# Output of a DFT surrogate for materials that may not exist (not calculations)

C97B3 glass (mass density 2.472 g cm⁻³) by ML-r²SCAN+rVV10 (remark: a learned potential made the glass) => modulus of elasticity 347 GPa
Pr2O2Se (P-3m1) by ML-r2SCAN => static εr 14
CaTiBr6 in bilayer form by ML-r²SCAN+rVV10 (remark: this method failed a lab check) => work of separation W_sep 0.21 J/m^2
Y6HfN6Cl2 (R3) by ML-r²SCAN+rVV10 => shear modulus G 82 GPa
C17H11IN6 (Cc) by ML-r²SCAN+rVV10 => CBM effective mass 8 m_0
Al8SiO14 (Pmc21), O vacancy, in the growth that favours it most by ML-r²SCAN with HSE06 band edges (remark: further charges may be stable) => formation energy with the Fermi level at midgap 1.3 eV
Al0.0625Ga0.9375P0.375Sb0.625/Al0.3125Ga0.6875As0.6875Sb0.3125 heterojunction grown on In0.25Ga0.75As(001) by ML-HSE06 + spin-orbit coupling (remark: this method failed a lab check) => valence band offset of the first layer with respect to the second layer 0.3 eV
Ba3CaSb2O9 (P-3m1) by ML-HSE06 => E_f -2.4 eV/atom